Machine-learning estimates, not calculations

crystal & method & remark & work of separation W_sep [J/m^2] \\
\hline
TaB2(10-11) [P6/mmm]/InP(110) [F-43m] interface & ML-predicted r2SCAN+rVV10 & this method failed a lab check: work of separation & 1.47 \\
Zr3Te(101) [I-4]/CoSn2(100) [I4/mcm] interface & ML-predicted r2SCAN+rVV10 & - & 2.59 \\
film of TiAl(101) on BeO(10−10) & ML-predicted r2SCAN+rVV10 & this method failed a lab check: a work of adhesion's change between two substrates & 0.72 \\
TaN(11-20) [P-62m]/KrF2(112) [I4/mmm] interface & ML-predicted r2SCAN+rVV10 & this method failed a lab check: work of separation & 1.53 \\
CuAu3(110) [Pm-3m]/NbGe2(10-10) [P6222] interface & ML-predicted r2SCAN+rVV10 & - & 2.66 \\
P63/mmc YCuO2(11-22) on Fm-3m Li2S(110) & ML-predicted r2SCAN+rVV10 & - & 1.07 \\
Co2MnGe(100) [Fm-3m]/ZrIr3(111) [Pm-3m] interface & ML-predicted r2SCAN+rVV10 & - & 4.86 \\
Co(0001) [P63/mmc]/CuGaS2(110) [I-42d] interface & ML-predicted r2SCAN+rVV10 & this method failed a lab check: work of separation & 1.84 \\